Neural-network predictions for possibly hypothetical materials (not first-principles results)

ML-r2SCAN+rVV10 with HSE06 band edges run on chalcopyrite-type CuPN2(110) covered by fcc Pd(111) (remark: this method failed a lab check) finished: n-type SBH = 2.1 eV
ML-r2SCAN+rVV10 with HSE06 band edges run on cubic BAs(110) covered by hexagonal NbSi2(10-10) (remark: this method failed a lab check) finished: n-type SBH = 1.5 eV
ML-r2SCAN+rVV10 with HSE06 band edges run on rhombohedral CaCO3(0001) covered by B2 ErMg(111) (remark: this method failed a lab check; 4f levels left out) finished: n-type SBH = 1.7 eV
ML-r2SCAN+rVV10 with HSE06 band edges run on tetragonal Ag4SiO4(111) covered by cubic TmMg(110) (remark: this method failed a lab check; 4f levels left out) finished: n-type SBH = 0.3 eV
ML-r2SCAN+rVV10 with HSE06 band edges run on orthorhombic LaAsTe(101) covered by TiSi2(111) [Fddd] (remark: this method failed a lab check) finished: n-type SBH = 0.2 eV
ML-r2SCAN+rVV10 with HSE06 band edges run on cubic CaS(100) covered by monoclinic Pt5Se4(001) (remark: this method failed a lab check) finished: n-type SBH = 2.1 eV
ML-r2SCAN+rVV10 with HSE06 band edges run on antifluorite K2Te(111) covered by tetragonal Zr3Ge(100) (remark: this method failed a lab check) finished: n-type SBH = 0.1 eV
ML-r2SCAN+rVV10 with HSE06 band edges run on trigonal CaO2H2(0001) covered by rhombohedral Bi4Se3(0001) (remark: this method failed a lab check) finished: n-type SBH = 4.4 eV
ML-r2SCAN+rVV10 with HSE06 band edges run on P6/mmm YSi2(10-10) on F-43m CdSe(110) (remark: this method failed a lab check) finished: n-type SBH = 0.0 eV
ML-r2SCAN+rVV10 with HSE06 band edges run on Im-3m Na(110) on F-43m GaP(110) (remark: this method failed a lab check) finished: n-type SBH = 1.2 eV
ML-r2SCAN+rVV10 with HSE06 band edges run on tetragonal PbTiO3(210) covered by C15 ScNi2(100) (remark: this method failed a lab check) finished: n-type SBH = 0.3 eV
ML-r2SCAN+rVV10 with HSE06 band edges run on rhombohedral CaGa2As2(11-20) covered by orthorhombic FeAl3Si2(001) (remark: this method failed a lab check) finished: n-type SBH = 0.8 eV